Estimated by a model fitted to DFT

Calculations on an extra, interstitial Li atom beside a Mn_Al substitution in θ-Al2O3 with estimated HSE06 (remark: shallow levels aren't counted) yield a thermodynamic charge transition level (+2/+1) from the valence band of 1.19 eV. Calculations on the nearest-neighbour configuration of the Mn interstitial and Ag occupying one Si site in silicon with ML-predicted HSE06 (remark: shallow levels aren't counted) yield a 0/-1 charge-state transition energy above the VBM of 0.97 eV. Calculations on the N_O substitutional defect adjacent to the Te-on-O substitution in InGaZnO4 in P2/m (an ordered alloy) with surrogate HSE06 (remark: shallow levels aren't counted) yield a ε(+3/+2) referenced to the valence band edge of 1.1 eV. Calculations on Cl on O's site next to N on O's site in hexagonal GeO2 with ML-predicted HSE06 (remark: shallow levels aren't counted) yield a +3/+2 thermodynamic level (from VBM) of 0.42 eV. Calculations on the Ga_Ti-In_Ti complex in anatase TiO2 in I41/amd with ML-estimated HSE06 (remark: shallow levels aren't counted) yield a location of ε(+1/0) above the valence band edge of 0.65 eV. With estimated HSE06, we obtain for Ca on La's site next to interstitial H in hexagonal La2O3 in P-3m1 (remark: shallow levels aren't counted) a (+1/0) level measured from the valence band maximum of 0.61 eV. Calculations on the O interstitial as a nearest neighbour of one Na atom in an interstitial position in monoclinic ZrO2 with estimated HSE06 (remark: shallow levels aren't counted) yield a location of ε(+1/-1) above the valence band edge of 2.17 eV. Calculations on a carbon vacancy next to a Ni_i interstitial in C in Fd-3m with ML-estimated HSE06 (remark: shallow levels aren't counted) yield a ε(-1/-2) above the valence band maximum of 4.8 eV. Calculations on F at a site normally held by O immediately neighbouring one Ba atom in place of a host Ga atom in β-Ga2O3 in C2/m with ML-predicted HSE06 (remark: shallow levels aren't counted) yield a thermodynamic charge transition level (+1/0) from the valence band of 0.91 eV. Calculations on the Cl_O-F_i complex in rutile SnO2 with ML-HSE06 (remark: shallow levels aren't counted) yield a +3/+2 level, VBM-referenced of 0.23 eV. With ML-HSE06, we obtain for a nearest-neighbor pair of an O atom at an interstitial site and W replacing a Hf atom in ferroelectric orthorhombic HfO2 (remark: shallow levels aren't counted) a 0/-1 level, VBM-referenced of 3.44 eV. Calculations on the Li-on-Be substitution in the first coordination shell of Cu at a site normally held by Be in alpha-BeO with ML-predicted HSE06 (remark: shallow levels aren't counted) yield a transition level above valence band (0/-1) of 1.78 eV. With ML-predicted HSE06, we obtain for Fe on Al's site next to interstitial H in 2H-AlN (remark: shallow levels aren't counted) a -1/-2 charge-state transition energy above the VBM of 4.19 eV. With estimated HSE06, we obtain for Ca on In's site next to interstitial Mn in c-In2O3 (remark: shallow levels aren't counted) a ε(+3/+2) − E_V of 1.06 eV. With ML-predicted HSE06, we obtain for a complex of the Nb-on-Si substitution and one Se atom in place of a host N atom at nearest-neighbour separation in orthorhombic Si2N2O (remark: shallow levels aren't counted) a ε(0/-2) above the valence band maximum of 5.69 eV. With ML-HSE06, we obtain for a nearest-neighbor pair of a C atom at an interstitial site and a Ca_B substitution in cubic BN (remark: shallow levels aren't counted) a E(0/-1) − E_VBM of 3.25 eV. With ML-predicted HSE06, we obtain for Zr on Sc's site next to interstitial Mn in bixbyite Sc2O3 (remark: shallow levels aren't counted) a E(+1/0) − E_VBM of 4.61 eV. Calculations on Mg at a site normally held by C and Ti on the Si sublattice side by side in 4H-SiC with surrogate HSE06 (remark: shallow levels aren't counted) yield a +3/+2 thermodynamic level (from VBM) of 0 eV. Calculations on the Na_Si-Nb_Hf complex in hafnon (HfSiO4) with ML-predicted HSE06 (remark: shallow levels aren't counted) yield a transition level above valence band (0/-1) of 2.08 eV. Calculations on the Be interstitial and an empty O lattice site side by side in quartz (SiO2) in P3221 with surrogate HSE06 (remark: shallow levels aren't counted) yield a position of the +4/+2 level above the VBM of 1 eV. With ML-estimated HSE06, we obtain for substitutional Cd on the Hf sublattice next to substitutional Ti on the Zr sublattice in Hf0.5Zr0.5O2 in hafnia's polar orthorhombic form, with Hf and Zr in alternate (001) planes (remark: shallow levels aren't counted) a 0/-1 ionization level above the VBM of 1.05 eV. Calculations on the F interstitial with C occupying one Ga site as its nearest neighbour in hexagonal GaN with estimated HSE06 (remark: shallow levels aren't counted) yield a transition level above valence band (+2/+1) of 0.46 eV. With surrogate HSE06, we obtain for Ga on the Si site neighboring vanadium in an interstitial position in beta-Si₃N₄ (remark: shallow levels aren't counted) a (1+/0) thermodynamic transition level above the valence band edge of 2.98 eV. With ML-predicted HSE06, we obtain for the nearest-neighbour configuration of a vacancy on the Mg sublattice and a vacancy on the Mg sublattice in rock-salt MgO (remark: shallow levels aren't counted) a transition level above valence band (-2/-3) of 2.05 eV.